Crystal	Space group	Functional	Conduction-band spin splitting [meV]
RbKLiAlF6	R-3m	ML-r2SCAN + SOC	0.0
NdAlO3	R-3c	ML-r2SCAN + SOC	0.0
Zn2Cd3OS4	P3c1	ML-r2SCAN + SOC	0.0
Li4Sr3Ge2N6	C2/m	ML-r2SCAN + SOC	0.0
Al5As3SeS2	#1	ML-r2SCAN + SOC	0.0
Na4In3RhO8	#166	ML-r2SCAN + SOC	0.0
Rb2Pb2Cl5F	#38	ML-r2SCAN + SOC	133.4
CsLaAsHO4	#7	ML-r2SCAN + SOC	1.2